Machine-learning estimates for materials that may not exist

compound & space group & system & functional & remark & result \\
\hline
BaLi2GeSeO3 & P1, no. 1 & - & ML-r²SCAN+rVV10 & - & effective mass of electrons 0.48 m0 \\
cubic BeSe(110)/tetragonal AgTcO4(001) stack & - & - & ML-r²SCAN+rVV10 with HSE06 band edges & - & hole barrier from BeSe into AgTcO4 1.78 eV \\
Mn4FeCr7N12 & P4mm, no. 99 & neutral missing nitrogen atom, N-rich limit & ML-r2SCAN meta-GGA & - & E_form 0.57 eV \\
Mg2Sn2As3P & C2, no. 5 & antimony on the tin site & ML-r²SCAN+rVV10 with HSE06 band edges & further charges may be stable & E(0/1+) - E_VBM 1.30 eV \\
orthorhombic Ag2BaSnSe4(001) grown on tetragonal AgYTe2(100) & - & - & ML-r²SCAN+rVV10 & this method failed a lab check & work of separation (WoS) 0.58 J/m^2 \\
CsHoO2 & P63/mmc, no. 194 & - & ML-r2SCAN meta-GGA & - & κ_L (avg., isotopically pure, 300 K, r2SCAN-BTE) 7.4 W/(m·K) \\
B7AsP6 & P3m1 & - & ML-r2SCAN meta-GGA & - & modulus of elasticity in shear 170 GPa \\
BaInTiF6 & P-3 & - & ML-HSE06 hybrid DFT & - & predicted VBM–CBM gap 2.83 eV \\